Approximate values from a learned model for known or invented materials (not first-principles results)

GeMgNi (Pnma) | ML-r2SCAN meta-GGA | plasma energy 4.67 eV
Ag2AlOs2 (Pmmn) | ML-r2SCAN meta-GGA | modulus of elasticity in shear 67 GPa